| Crystal | Symmetry | Method | Elastic modulus c44 [GPa] |
|---|---|---|---|
| NiCr2TiO6 | R3 | ML-r2SCAN+U and HSE06 | 110.6 |
| Si6PtTe3S2 | C2/m | ML-r2SCAN+rVV10 | 21.3 |
| As3 H4 O12 P1 Si2 | P21/c | ML-r2SCAN+rVV10 | 15.2 |
| Bi1 Sc3 | Pm-3m | ML-r2SCAN+rVV10 | 46.2 |
| Y2CuTi | Pmc21 | ML-r²SCAN | 29.3 |
| MnFe5O8 | R-3m | ML-r2SCAN+U | 60.4 |
| ordered Mg0.75Zn0.25CrGaS4 | Imma | ML-r²SCAN | 48.4 |
| Fe5 Mg1 O16 Re3 | P-1 | ML-r²SCAN | 65.7 |
| Ag1 Bi2 Hf4 | I4/mcm | ML-r²SCAN | 41.6 |
| Ag1 La4 Ru2 | Cc | ML-r²SCAN | 15.8 |
| Cl12 N1 Nb1 P2 | C2/c | ML-r2SCAN+rVV10 | 5.4 |
| Sr3Mn2ScO9 | P-3m1 | ML-r2SCAN+U | 105.6 |
| Co1 Ir1 Mg1 Ta1 | F-43m | ML-r²SCAN | 119.8 |
| Sr2Sc2Al3Si | P-3m1 | ML-r²SCAN | 29.4 |
| LaPdGe3 | I4mm | ML-r²SCAN | 43.8 |
| Al2(PO4)(OH) | Pnnm | ML-r2SCAN+U | 84.4 |